ML-GW (G0W0@r²SCAN) predicts that TcW₅BaCs₉O₂₄ (P1) has an estimated band gap of 5.62 eV.
ML-r²SCAN predicts that Pb₃As₆O₆N₈ (P-3) has a mean electron effective mass of 0.81 electron masses.